Surrogate-model predictions

## Hf(0001) on top of VC(110)
ML-r²SCAN+rVV10 results
remark: this method has passed no lab check, and failed one on pairs that react
W<sub>sep</sub>: 5.9 J/m2

## NbGe<sub>2</sub>(10-10) (P6<sub>2</sub>22) deposited on YPd<sub>3</sub>(100) (Pm-3m)
ML-r²SCAN+rVV10 results
W<sub>sep</sub>: 3.25 J/m2

## RuO<sub>2</sub>(110) (P4<sub>2</sub>/mnm) deposited on YP(100) (Fm-3m)
ML-r²SCAN+rVV10 results
W<sub>sep</sub>: 1.79 J/m2

## Zr<sub>3</sub>Ge(100) (P4<sub>2</sub>/n) deposited on NbPd<sub>3</sub>(001) (I4/mmm)
ML-r²SCAN+rVV10 results
W<sub>sep</sub>: 4.03 J/m2

## TaRu(111) (P4/mmm) deposited on ErMg(100) (Pm-3m)
ML-r²SCAN+rVV10 results
W<sub>sep</sub>: 3.97 J/m2

## Sr(0001) (P6<sub>3</sub>/mmc) deposited on SrH<sub>2</sub>(001) (Pnma)
ML-r²SCAN+rVV10 results
remark: this method failed a lab check: work of separation
W<sub>sep</sub>: 0.7 J/m2

## Ni<sub>3</sub>Ge(110) (Pm-3m) deposited on Ca<sub>2</sub>SiO<sub>4</sub>(100) (Pnma)
ML-r²SCAN+rVV10 results
remark: this method failed a lab check: work of separation
W<sub>sep</sub>: 1.58 J/m2

## Ca(100) (Fm-3m) deposited on Ru(0001) (P6<sub>3</sub>/mmc)
ML-r²SCAN+rVV10 results
W<sub>sep</sub>: 2.4 J/m2

## P-31m Ta2N(0001) on P63/mmc Mg(10-10)
ML-r²SCAN+rVV10 results
W<sub>sep</sub>: 3.15 J/m2

## P4/mmm NbRu(111) on R-3m KHoS2(10-14)
ML-r²SCAN+rVV10 results
remark: this method failed a lab check: work of separation
W<sub>sep</sub>: 1.91 J/m2

## PtSi(101) (Pnma) deposited on Ru<sub>2</sub>Si(100) (Pnma)
ML-r²SCAN+rVV10 results
W<sub>sep</sub>: 4.01 J/m2

## Pm-3m LaPb3(111) on Pnma ZrGe(001)
ML-r²SCAN+rVV10 results
W<sub>sep</sub>: 1.56 J/m2

## NbAu<sub>2</sub>(10-10) (P6/mmm) deposited on Co(111) (Fm-3m)
ML-r²SCAN+rVV10 results
W<sub>sep</sub>: 4.66 J/m2

## Sc<sub>5</sub>Si<sub>3</sub>(0001) (P6<sub>3</sub>/mcm) deposited on Sc<sub>5</sub>Ge<sub>3</sub>(0001) (P6<sub>3</sub>/mcm)
ML-r²SCAN+rVV10 results
W<sub>sep</sub>: 3.22 J/m2

## P-6m2 MoP(10-10) on P63/mmc La(0001)
ML-r²SCAN+rVV10 results
W<sub>sep</sub>: 3.48 J/m2

## P63/mmc SrAgP(0001) on Fm-3m CaF2(111)
ML-r²SCAN+rVV10 results
W<sub>sep</sub>: 0.55 J/m2